Estimates, from a fitted model

For each compound: ML-estimated band-gap energy [eV]; ML-estimated highest Raman-active frequency [cm⁻¹]; ML-estimated Debye temperature [kelvin]; ML-estimated thermal conductivity [W/(m K)]; ML-estimated static dielectric constant
BaLi2SiS4 4.22, 560, 310, 1.9, 9.4
Mn9Nb0.24Sb7.76Br10O16 2.76, 600, 220, 1.5, 16.5
monoclinic Cs6AsS5I (Cc) 2.53, 410, 120, 0.43, 7.0
CoSbNO2 2.07, 970, 300, 4.7, 12.2
Ba3SnSb2S8 1.66, 370, 220, 0.63, 29.3
NaP2I1.8N1.2O13 3.79, 1500, 280, 1.1, 8.0
K2IrO3 0.36, 630, 270, 2.6, 11.3
Sr3TiCoO6 2.03, 700, 440, 1.5, 17.5
Ca0.95Sn0.05Se 3.63, 200, 320, 4.6, 11.4
Sr3BAsO3 2.67, 1300, 330, 2.5, 11.3
BaCoIO2 2.34, 650, 200, 1.8, 9.9
C2Li1.2H1.8ON 3.93, 2800, 390, 3.1, 4.75
Li0.4Na1.6PNS2 3.55, 1000, 330, 1.3, 8.5
Ca0.92Mn0.08La2S4 2.49, 330, 290, 1.4, 21.4
hexagonal La3CdGaO7 (P63) 4.21, 680, 360, 1.9, 18.6
LaN5Si2.25Sn0.75 3.63, 1000, 560, 5.0, 14.7